# A fitted model's guesses for possibly hypothetical materials (not simulated directly)

ML-r2SCAN+rVV10 gives Pmc21 AlInN2(010) [wurtzite (10-10)] on R-3 Y6WO12(01-12) (remark: this method failed a lab check) a work per unit area to separate the interface into two free surfaces of 1.70 J/m2.
ML-r2SCAN with HSE06's shift gives amorphous 57.1SiO₂–26.4La₂O₃–16.4Al₂O₃ (mol%) (remark: a learned potential made the glass; this method failed a lab check) an estimated Tauc gap of 6.34 eV.
ML-r2SCAN+rVV10 gives CaSO₃·5H₂O [P1, #1] a compression modulus of 36.6 GPa.
ML-DFT-r2SCAN predicts that Ba₄CdRu₃O₁₂ (barium cadmium ruthenium oxide) [C2/m, #12] has a G of 45.7 GPa.